{"formula": "Mg₂Rh₂Co", "sg": "No. 71", "xc": "ML-DFT-r2SCAN", "universal anisotropy index (5G_V/GR + KV/KR − 6)": 1.5}
{"formula": "RaSr₅O₆", "sg": "No. 12", "xc": "ML-DFT-r2SCAN", "universal anisotropy index (5G_V/GR + KV/KR − 6)": 0.04}
{"formula": "Bi₂NiS₅", "sg": "No. 10", "xc": "ML-r2SCAN+rVV10", "universal anisotropy index (5G_V/GR + KV/KR − 6)": 2.4}
{"formula": "Ba₂Hf₃Ag₆Sn₇B", "sg": "No. 1", "xc": "ML-DFT-r2SCAN", "universal anisotropy index (5G_V/GR + KV/KR − 6)": 0.3}
{"formula": "Co₂₇Se₃₂", "sg": "No. 2", "xc": "ML-DFT-r2SCAN", "universal anisotropy index (5G_V/GR + KV/KR − 6)": 0.15}
{"formula": "Cu₉W₄P", "sg": "No. 194", "xc": "ML-DFT-r2SCAN", "universal anisotropy index (5G_V/GR + KV/KR − 6)": 0.12}
{"formula": "La₃Fe₅", "sg": "No. 189", "xc": "ML-DFT-r2SCAN", "universal anisotropy index (5G_V/GR + KV/KR − 6)": 0.4}
{"formula": "BaCa₂RhO₅", "sg": "No. 71", "xc": "ML-DFT-r2SCAN", "universal anisotropy index (5G_V/GR + KV/KR − 6)": 0.7}